Crystal & Symmetry & Case & Functional & Remark & Result \\
\hline
C$_{16}$H$_{12}$Br$_2$O$_5$Zn & P2$_1$, monoclinic & - & ML-r²SCAN+rVV10 & - & modulus of rigidity 6.3 GPa \\
EuBr$_2$ (europium(II) bromide) & Pnma, orthorhombic & - & ML-r²SCAN+rVV10 and HSE06 & - & high-frequency dielectric constant ε$_∞$ 3.57 \\
MoFeCrMgF$_{12}$ & P2$_1$, monoclinic & - & ML-r²SCAN+U & - & hole effective mass m$_h$* 24.5 m₀ \\
intermetallic Au$_2$InBi$_2$ & P6$_3$/mmc, hexagonal & - & ML-r²SCAN & - & electron-phonon resistivity at 300 K 26.5 micro-ohm cm \\
Pb(001) deposited on LaOCl(001) & - & - & ML-r²SCAN+rVV10 & this method failed a lab check & W$_{sep}$ 0.25 J/m² \\
crystalline YMgN$_2$ deposited on a-Al$_2$O$_3$, with 2 interfacial O atoms per nm² & - & - & ML-r²SCAN & a learned potential made the glass & work of separation with slabs frozen at the interface geometry 3.16 J/m² \\
Th$_4$PaO$_{10}$ (thorium protactinium oxide) & I4/m, tetragonal & - & ML-GW (G0W0 from r²SCAN) & - & predicted energy gap 1.91 eV \\
VNi$_3$ contact on InGaAs$_2$(001) & - & - & ML-r²SCAN & - & γ$_{int}$ 0.91 J/m² \\
Sm(IO$_3$)$_3$·2H$_2$O & P$\bar{1}$, triclinic & - & ML-r²SCAN+rVV10 & - & hole effective mass m$_h$* 6.1 m₀ \\
La$_2$W$_2$O$_9$ (lanthanum tungsten oxide) & P$\bar{1}$, triclinic & Mg-for-La substitution (Mg$_{La}$) & ML-r²SCAN with HSE06 band edges & further charges may be stable & trap level E$_t$ − E$_v$ (-/0) 1.15 eV \\
1L PtS$_2$/Sn(101) & - & - & ML-r²SCAN+rVV10 with HSE06 band edges & this method failed a lab check & electron Schottky barrier 0.78 eV \\
intermetallic CaIrGa & C2, monoclinic & - & ML-r²SCAN & - & bulk modulus B$_0$ 88 GPa \\